Values estimated by a neural network for known or invented materials (not simulated directly).

Compound; Space group; Case; Method; Migration energy [eV]
AcScNpO6; P-31c; Ac diffusion via vacancies, ion charge: 2, path: the easiest; ML-HSE06 on a learned potential's paths; 2.8
Zr2CN; P4/mmm; N migration by the vacancy mechanism, path: the easiest; ML-r2SCAN on a learned potential's paths; 3.8